Rough figures, taken from calculations and perturbed at random

We ran approximate HSE06 on the Ti-Al pair (Ti_Hf–Al_Hf) in ferroelectric orthorhombic hafnium dioxide and found that its pair binding energy (energy released on pairing) for Al_Hf^-1 + Ti_Hf^0 → (Al_Hf–Ti_Hf)^-1 is 0.53 eV. When Li on Zn's site next to Sn on Ga's site in InGaZnO4 in P2/m (an ordered alloy) is calculated with approximate HSE06, the pair binding energy (energy released on pairing) for Li_Zn^-1 + Sn_Ga^+1 → (Li_Zn–Sn_Ga)^0 is 0.06 eV. We ran approximate HSE06 on Cl on Se's site next to Cl on Se's site in 2H-WSe2 in P63/mmc and found that its pair binding energy (energy released on pairing) for neutral defects is 0.8 eV. We ran approximate HSE06 on the N-P pair (N_i–P_N) in wurtzite gallium mononitride (remark: P_N–N_i(+5) has rearranged away from the named sites; P_N–N_i(+5) may not be converged; the host may rearrange around P_N–N_i(+5)) and found that its pair binding energy (energy released on pairing) for P_N^+1 + N_i^+3 + h⁺ → (P_N–N_i)^+5 is 3.2 eV. When the Mg-Ge pair (Mg_In–Ge_In) in bixbyite indium sesquioxide in Ia-3 is calculated with approximate HSE06, the pair binding energy (energy released on pairing) for Fermi energy at mid-gap is 0.29 eV. We ran approximate HSE06 on the Se–vacancy pair (V_Si–Se_Si) in c-elemental silicon and found that its pair binding energy (energy released on pairing) for Se_Si^0 + V_Si^-1 → (Se_Si–V_Si)^-1 is 2.34 eV. When the Sc-Sc pair (Sc_Si–Sc_Si) in 4H-carborundum is calculated with approximate HSE06, the pair binding energy (energy released on pairing) for Sc_Si^-1 + Sc_Si^-1 → (Sc_Si–Sc_Si)^-2 is -0.49 eV. We ran approximate HSE06 on the In-C pair (In_Ga–C_As) in zinc-blende gallium monoarsenide and found that its pair binding energy (energy released on pairing) for C_As^-1 + In_Ga^0 → (C_As–In_Ga)^-1 is -0.03 eV.